Approximate values from a learned model for real and hypothetical materials (not first-principles results):

PaOCl homobilayer; ML-r2SCAN+rVV10 (remark: this method failed a lab check); reversible work of separation per unit interface area: 0.283 J/m²
VRu5 (Cm); ML-DFT (r2SCAN); ΔE_f: -0.06 eV per atom
lanthanum iridium gallium germanide La3Ir3GaGe2 (P-62m), (0001)-oriented surface; ML-DFT-PBEsol; E_surf: 1.35 J/m²
As4Mg25Sb6Te10 (P-1); ML-DFT (r2SCAN); average lattice thermal conductivity κ_L at 300 K without isotope scattering (Boltzmann transport equation, r2SCAN): 1.33 W m-1 K-1
yttrium vanadium oxide Y2V2O7 (Cm), (100)-oriented surface; ML-r2SCAN+U; E_surf: 0.97 J/m²
a-Al0.77La0.12Si0.06Sr0.05O1.505; ML-hybrid DFT (HSE06) (remark: a learned potential made the glass); estimated electronic band gap taking tail states into account: 5.31 eV
zinc iron rhodium oxide Zn6FeRhO9 (P6_3/mmc); ML-r2SCAN+U and HSE06; optical permittivity ε_opt: 4.52
a-Ge18Sb34Te48; ML-r2SCAN+rVV10 (remark: a learned potential made the glass); E_form: 0.06 eV per atom
Sc-Mg-In-Ga compound ScMgInGa (Pmmm); ML-DFT (r2SCAN); intrinsic resistivity at 300 K: 10.6 μΩ-cm
lithium niobium oxide Li3Nb4O12 (P-1); ML-r2SCAN+rVV10; estimated energy band gap: 1.11 eV
La-Co-Pt compound La12Co6Pt (Im-3); ML-DFT (r2SCAN); ΔE_f: -0.08 eV per atom
AuZn/GaN(000-1) stack; ML-DFT (r2SCAN); interface energy: 1.10 J/m²
AsGaIn4Se7Zn(101) surface (I-4); ML-DFT (r2SCAN); E_surf: 0.49 J/m²
CdP4Si2Zn (I-4), hydrogen interstitial; an ML model of the study of a defect (r2SCAN, against HSE06's band edges) (remark: further charges may be stable); defect formation energy (DFE) with E_F at the center of the band gap, under defect-favoring growth conditions: 1.55 eV
hexagonal PtSn(10-11)/cubic Ag3PO4(100); ML-r2SCAN+rVV10 (remark: this method failed a lab check); work of separation (WoS): 1.68 J/m²
As6S24Ta3Te (Pc); ML-DFT (r2SCAN) (remark: without LO-TO splitting); highest phonon wavenumber at q = 0 (without LO–TO splitting): 477 1/cm
Ti2Ga/AlN(0001) stack; ML-r2SCAN with HSE06 band edges (remark: this method failed a lab check); electron injection barrier: 2.54 eV
BC2Co6Ga2Ni (Pm-3m); ML-r2SCAN, quasi-harmonic to first order; average linear CTE at 300 K (r2SCAN): 10.1 ppm/K
P63/mmc WS2(0001) on P42/ncm AuI(001); ML-r2SCAN+rVV10 with HSE06 band edges; valence band offset E_v(WS2) − E_v(AuI): -0.17 eV
a-Ge25Se9Si7Te59; ML-r2SCAN with HSE06's shift (remark: a learned potential made the glass; this method failed a lab check); estimated optical gap E_opt from Tauc extrapolation: 0.67 eV
Al2As2Cs2O7 (Pbcn); ML-DFT (r2SCAN); K_0: 36.2 GPa
orthorhombic CaTiO3(010)/orthorhombic CsPbBr3(010) heterojunction; ML-r2SCAN+rVV10 with HSE06 band edges; valence band offset E_v(CaTiO3) − E_v(CsPbBr3): -2.50 eV
a-Si0.73Al0.2B0.07OxNy (N/(N+O) = 0.54); ML-r2SCAN+rVV10 (remark: a learned potential made the glass); Young's modulus (Y): 170 GPa
P42/nmc Nb4O5(100) on P-4m2 InGaP2(100) [zincblende (110)]; ML-r2SCAN+rVV10 (remark: this method failed a lab check); work of separation (WoS): 2.25 J/m²